Values estimated by a neural network (not calculations):

ScRhCo2 [Imm2] was studied in ML-r²SCAN, where its ΔE_f equals -0.3 eV/atom. Within ML-r²SCAN, Ca6P2NS [P21/c] is found to have a ΔE_f of -1.4 eV/atom. Within ML-r²SCAN, Hf2ZrSi6N12 [Pc] is found to have a ΔE_f of -1.4 eV/atom. LaCaB4 [I4/mmm] was studied in ML-r²SCAN, where its ΔE_f equals -0.4 eV/atom.